In place of calculations or measurements, all entries below give a machine-learned model's estimate of what the named method would yield. Some random noise has been added.

Entry for Au(111) deposited over fluorine impurities at 5.2e14 cm⁻² on corundum-structured Ga2O3(11-20) (remark: not checked against measurements): estimated DFT (r2SCAN) impurity-modified work of separation = 1.1 J/m2.
Evaluating the relaxed work of separation for a layer of TiN(001) on a substrate of LaPO4(010) with 0.50 ML of boron sandwiched between them (remark: this method failed a lab check: a work of adhesion's change between two substrates) with estimated r²SCAN+rVV10 gives 0.8 J/m2.
With exchange and correlation described by estimated DFT (r2SCAN), the separation energy per unit area (after relaxation, impurity kept on the side that minimizes the energy) for the interface between CuAu(101) and Cu2O(111) containing manganese at 4.3 atoms per nm² (remark: not checked against measurements) is 1.8 J/m2.
Property: film-substrate work of separation (including relaxation, with the impurity remaining on the surface where it is more stable); system: Sn(100) deposited over 8.8e14 atoms/cm² of boron on WSi2(001) (remark: this method has passed no lab check, and failed one on pairs that react); estimated r²SCAN+rVV10 value: 1.40 J/m2.
Estimated r²SCAN+rVV10 predicts the interfacial work of separation (both surfaces relaxed, impurity retained by the one that binds it more strongly) for Re(0001) on NbN(001) with 7.2e14 atoms/cm² of chlorine between them (remark: this method has passed no lab check, and failed one on pairs that react) to be 0.8 J/m2.
For Ag(111) on Al-ended Ti2AlC(0001) with oxygen at an areal density of 4.7 nm^-2 trapped beneath the film (remark: this method has passed no lab check, and failed one on pairs that react), estimated r²SCAN+rVV10 gives the relaxed work of adhesion as about 1.8 J/m2.
